# Machine-learning estimates (not first-principles results)

With ML-r2SCAN+rVV10, we obtain for melt-quenched amorphous Zr0.58P0.42O2.21 (remark: a learned potential made the glass) a mass density of 4.0 g/cc.
With ML-r2SCAN, we obtain for a-Hf26Ni70Ta4 (remark: a learned potential made the glass) a mass density of 11.7 g/cc.
Calculations on amorphous Hf54Nb28Ti18 oxide with ML-r2SCAN+rVV10 (remark: a learned potential made the glass) yield a mass density of 7.0 g/cc.
With ML-r2SCAN, we obtain for a-Cu29Zn71 (remark: a learned potential made the glass) a mass density of 7.5 g/cc.
Calculations on amorphous Ge17Sb15Si5As63 with ML-r2SCAN+rVV10 (remark: a learned potential made the glass) yield a mass density of 5.0 g/cc.
With ML-r2SCAN+rVV10, we obtain for melt-quenched amorphous Sn0.73Hf0.16In0.11O1.945 (remark: a learned potential made the glass) a mass density of 7.1 g/cc.
With ML-r2SCAN+rVV10, we obtain for melt-quenched amorphous Ti0.62Nb0.23W0.15O2.265 (remark: a learned potential made the glass) a mass density of 4.5 g/cc.
With ML-r2SCAN+rVV10, we obtain for amorphous Zr69Si13Ta11Fe7 oxide (remark: a learned potential made the glass) a mass density of 5.4 g/cc.